Estimates, from a fitted model

Columns: ML-estimated elastic constant c11 [GPa]; ML-estimated enthalpy of formation [eV/atom]; ML-estimated Young's modulus [GPa]; ML-estimated atomic volume [Å^3]; ML-estimated temperature of fusion [K]
cubic Ir0.7Rh0.3 (Fm-3m, cubic) is 532 0.00 485 14.0 2389
KCl0.12Br0.88 is 35.6 -2.1 19.7 35 968
KAl0.8Sc0.2O2 is 128 -2.9 97 14.9 1669
MoS1.22Te0.78 is 179 -0.70 83 20 1489
rhombohedral P0.6Ge0.4 (R-3m, rhombohedral) is 143 -0.09 102 18.7 982
Hf0.92Y0.08O1.909 is 386 -3.9 244 11.6 2553
Br10Cs6Fe2IK is 25.5 -1.7 16.9 39 784
Nd0.08Er0.92 is 78 -0.09 66 31 1609
PbMg0.54Nb0.46O3 is 177 -2.2 149 13.0 1577
Dy1.87La0.13Zr2O7 is 306 -3.8 230 13.2 2510
Al2CoS4 is 121 -1.2 92 18.2 1499
Sb0.85P0.15 is 96 -0.01 59 28 795
SbMo3 is 380 -0.05 257 16.6 1948
Ca2InNi2O8Ta is 230 -2.5 178 11.7 2009
Cr2CsK3O8 is 49.6 -2.1 32.1 17.8 1104
Al2S7Zr2 is 82 -1.6 63 22 1443
Sb7W3 is 188 0.06 155 22 1544
Co4GdSb12 is 176 -0.27 139 22 1210